Approximate values from a learned model (not simulated directly).

Calculations on CaZrSc4Sb2 (space group Cmcm) with ML-r2SCAN+rVV10 yield a stiffness coefficient c12 of 41 GPa.
With ML-r2SCAN+U, we obtain for In2MnP2O7 (space group P-1) a stiffness coefficient c12 of 33 GPa.
With ML-r²SCAN, we obtain for the indium tungsten oxide In2W2O7 (space group P-1) a stiffness coefficient c12 of 33 GPa.
With ML-r2SCAN+rVV10, we obtain for GaNS (space group C2/m) a stiffness coefficient c12 of 15 GPa.
With ML-r²SCAN, we obtain for LaCo2Pt2Rh5W4 (space group P6/mmm) a stiffness coefficient c12 of 173 GPa.
Calculations on Ni24OsSi7 (space group Pm-3m) with ML-r²SCAN yield a stiffness coefficient c12 of 187 GPa.
Calculations on La2Pt6SiB (space group I4mm) with ML-r²SCAN yield a stiffness coefficient c12 of 120 GPa.
Calculations on Sc5SnZn6 intermetallic (space group Immm) with ML-r²SCAN yield a stiffness coefficient c12 of 62 GPa.
Calculations on Hg2CdO2(SO4) (space group P-1) with ML-r²SCAN yield a stiffness coefficient c12 of 45 GPa.
Calculations on Ni3Ru2Cu intermetallic (space group P4/mmm) with ML-r²SCAN yield a stiffness coefficient c12 of 132 GPa.
With ML-r²SCAN, we obtain for the lithium copper gallium fluoride Li2CuGaF6 (space group Cm) a stiffness coefficient c12 of 39 GPa.
Calculations on the bismuth zinc chromium oxide Bi2ZnCrO6 (space group Cm) with ML-r2SCAN+U yield a stiffness coefficient c12 of 69 GPa.
Calculations on Ca5PdFe4 intermetallic (space group P4/mmm) with ML-r²SCAN yield a stiffness coefficient c12 of 23 GPa.
With ML-r²SCAN, we obtain for Sr3In2Ni2Sn3Ir4 (space group C2/m) a stiffness coefficient c12 of 63 GPa.
With ML-r²SCAN, we obtain for YPu2LiGa4 intermetallic (space group R-3m) a stiffness coefficient c12 of 39 GPa.
With ML-r²SCAN, we obtain for the silver scandium vanadium oxide AgScV2O7 (space group C2) a stiffness coefficient c12 of 75 GPa.
Calculations on the calcium manganese oxide CaMn2O4 (space group Cm) with ML-r2SCAN+U yield a stiffness coefficient c12 of 86 GPa.
Calculations on the nickel gadolinium fluoride NiGd2F8 (space group I4/mmm) with ML-r²SCAN yield a stiffness coefficient c12 of 54 GPa.
Calculations on GaTbGeO4 (space group Pnma) with ML-r²SCAN yield a stiffness coefficient c12 of 69 GPa.
Calculations on Zn2Ca intermetallic (space group P-3m1) with ML-r²SCAN yield a stiffness coefficient c12 of 34 GPa.
With ML-r²SCAN, we obtain for Ca10La2Mg10Ga3Cu6 (space group P3) a stiffness coefficient c12 of 27 GPa.
With ML-r²SCAN, we obtain for InFe3Al9 intermetallic (space group R32) a stiffness coefficient c12 of 59 GPa.
Calculations on CaSc4Al2 (space group R-3m) with ML-r²SCAN yield a stiffness coefficient c12 of 35 GPa.
Calculations on TiFe4Ni (space group F-43m) with ML-r²SCAN yield a stiffness coefficient c12 of 115 GPa.
With ML-r²SCAN, we obtain for the hafnium molybdenum germanide Hf2MoGe6 (space group C222) a stiffness coefficient c12 of 64 GPa.
Calculations on the zirconium titanium carbide Zr2TiC2 (space group C2/m) with ML-r²SCAN yield a stiffness coefficient c12 of 85 GPa.
With ML-r2SCAN+U, we obtain for the calcium manganese gallium oxide Ca2MnGaO5 (space group Fmmm) a stiffness coefficient c12 of 92 GPa.
With ML-r2SCAN+rVV10, we obtain for the nickel cobalt telluride Ni4CoTe8 (space group P-3m1) a stiffness coefficient c12 of 44 GPa.
With ML-r²SCAN, we obtain for the magnesium bismuth vanadium sulfide MgBi2V2S8 (space group Imm2) a stiffness coefficient c12 of 25 GPa.
Calculations on C4H10BrNO (space group P-1) with ML-r2SCAN+rVV10 yield a stiffness coefficient c12 of 10 GPa.
With ML-r²SCAN, we obtain for CrMnIrGa intermetallic (space group F-43m) a stiffness coefficient c12 of 147 GPa.
Calculations on C12H18Br2 (space group P2_1/c) with ML-r2SCAN+rVV10 yield a stiffness coefficient c12 of 7 GPa.